Approximate values: calculated results with some random noise added.

If approximate r2SCAN+rVV10 is used for hexagonal BN(0001)/hexagonal Al<sub>5</sub>C<sub>3</sub>N(0001), the resulting work of separation is 0.19 J/m^2.
The approximate r2SCAN with hybrid band edges result for the CBO (Ti<sub>2</sub>Y<sub>2</sub>O<sub>7</sub> relative to MoS<sub>2</sub>) of the a-Ti<sub>2</sub>Y<sub>2</sub>O<sub>7</sub>/monolayer MoS<sub>2</sub> interface (remark: a learned potential made the glass; this method failed its lab check) is about 2.12 eV.
Estimated metastable (−/2−) charge transition level above the VBM for a germanium–hydrogen defect pair (Ge<sub>Si</sub>–H<sub>i</sub>) in β-Si<sub>3</sub>N<sub>4</sub> (approximate r2SCAN): 4.95 eV.
Result for Y3Al on amorphous SiO2 (remark: a learned potential made the glass), approximate r2SCAN level, ideal work of separation with unrelaxed surfaces: about 3.2 J/m^2.
